Surrogate-model predictions

Calculations on Hf (0001)/Ca-terminated CaSnO3 (010) (orthorhombic perovskite type) with ML-estimated r2SCAN+rVV10 (remark: this method failed a lab check: a work of adhesion's change between two substrates) yield an interfacial work of separation of 2 J/m^2.
With ML-estimated r2SCAN+rVV10, we obtain for Ta5Si3 (110) on a Ni3C (01-12) substrate an interfacial work of separation of 4.9 J/m^2.
Calculations on La (111)/PdCoO2 (01−12) (delafossite type) with ML-estimated r2SCAN+rVV10 (remark: this method has passed no lab check, and failed one on pairs that react) yield an interfacial work of separation of 3.3 J/m^2.
With ML-estimated r2SCAN+rVV10, we obtain for Im-3m Li(100) on Fm-3m Pt(100) an interfacial work of separation of 4 J/m^2.
Calculations on Ce(001) on TiO2(110) (rutile structure) with ML-estimated r2SCAN+rVV10 (remark: this method failed a lab check: a work of adhesion's change between two substrates) yield an interfacial work of separation of 2.8 J/m^2.
Calculations on NdS (100) on a Ni3S2 (10-11) substrate with ML-estimated r2SCAN+rVV10 yield an interfacial work of separation of 1.9 J/m^2.
Calculations on Pt2Si (101) on an Ir2Si (001) substrate with ML-estimated r2SCAN+rVV10 yield an interfacial work of separation of 3 J/m^2.
With ML-estimated r2SCAN+rVV10, we obtain for Zr3Te (100) on a Cu2ZnGeSe4 (001) substrate (remark: this method failed a lab check: work of separation) an interfacial work of separation of 2 J/m^2.